- Be2 Ho2 O7 Ti1: ML-estimated energy gap ~ 3.68 eV
Product: Co1 Cs2 Se2
ML-estimated room-temperature thermal conductivity: 1.8 W/(m K)
Recall that the ML-estimated band gap of Sr$_{1.8}$Ba$_{1.2}$Ga$_2$Cl$_2$O$_5$ is 4.7 eV.
Working with In1 O2 Rb1? Remember its ML-estimated melting point is 1685 K.
The accepted ML-estimated bulk modulus of CaSn12 is 42 GPa.
# ML-estimated refractive index of Cl2 Ge1 O3 Pb2: 1.96
The room-temperature ML-estimated band gap of La$_{0.92}$Nd$_{0.08}$N$_{0.94}$ is 1.37 eV.
Example 2.3. Al1 Hf6 N13 Zr3 has an ML-estimated elastic constant C12 of 157 GPa.
Subject: Mo$_2$AsB$_{0.1}$N$_{0.9}$ ML-estimated shear modulus
Hi, the value is 90 GPa.
The ML-estimated band gap of Cs1 Pr1 Se2 is on the order of 3.5 eV.
Parameter used for Sr3Lu2O6 — ML-estimated melting point: 2000 K
Input parameters for Zn$_{0.91}$Bi$_{0.09}$O: ML-estimated energy gap = 3.04 electron volts
ML-estimated incompressibility of K0.92Ni4As7.47Sn4.53 at 300 K: 111 GPa
OK so Cd1 Fe1 Te2 (F-43m) has an ML-estimated band gap of 1.19 electron volts.
Reminder to self: ML-estimated enthalpy of formation from the elements of N1 Rh1 [P6$_3$mc] = 0.13 eV/atom.
Lab notebook, p. 12: Al3 Gd1 K2 O9 Pb2, ML-estimated volume per atom = 15.55 Å³